Surrogate-model predictions

- hexagonal La2O3, nearest-neighbor pair of indium replacing a lanthanum atom and substitutional gallium on the lanthanum sublattice: ML-estimated HSE06 (remark: shallow levels aren't counted) energy of the +1/0 transition below the conduction band bottom 4.8 eV
- monoclinic Ga2O3, strontium replacing a gallium atom beside an iron atom occupying a gallium site: surrogate HSE06 binding energy (attraction positive) for Fe_Ga(0) + Sr_Ga(0) → Fe_Ga–Sr_Ga(0) 0.52 eV
- CaF2 (Fm-3m), S_F + V_F complex in the +2 charge state, fluorite-type: ML-estimated HSE06 activation energy for migration 1.83 eV
- silicon, Pd_Si substitution beside a Ga_Si substitution: ML-HSE06 (remark: shallow levels aren't counted) +1/0 level below the conduction band minimum 0.69 eV
- litharge-type SnO, Ti on Sn's site next to a vacancy of Sn: ML-HSE06 pair binding energy for a Fermi level at the valence band's top 0.21 eV
- monoclinic HfO2 (P21/c), nearest-neighbor pair of Mg in place of one Hf atom and Fe at a Hf site: surrogate HSE06 binding energy, neutral complex from neutral partners 0.7 eV
- rutile SnO2, nearest-neighbour pair of a single Na atom replacing Sn and Al substituting for Sn: ML-HSE06 binding energy associated with Al_Sn(0) + Na_Sn(0) → Al_Sn–Na_Sn(0) 1.38 eV
- HfZrO4 (Pc), Sr-on-Hf substitution immediately neighbouring substitutional B on the Zr site, an ordered alloy: ML-estimated HSE06 (remark: shallow levels aren't counted) E(0/-1) − E_VBM 1.06 eV
- alpha-quartz SiO2 (P3221), Cu_i defect directly beside a single K atom replacing Si: ML-estimated HSE06 (remark: shallow levels aren't counted) ε(+2/+1) − E_V 0.13 eV
- monoclinic ZrO2, complex of substitutional Sc on the Zr sublattice and a Cr atom at an interstitial site: ML-predicted HSE06 (remark: shallow levels aren't counted) +2/+1 charge-state transition energy above the VBM 2.19 eV
- SiC (P63mc), P atom at an interstitial site in the +5 charge state, 4H: ML-estimated r2SCAN energy barrier for diffusion (excluding formation) 2.83 eV
- 2H-WSe2 (P63/mmc), nearest-neighbor pair of a niobium atom occupying a tungsten site and boron replacing a tungsten atom: surrogate HSE06 (remark: shallow levels aren't counted) -2/-3 transition level relative to the CBM (downward) 0.3 eV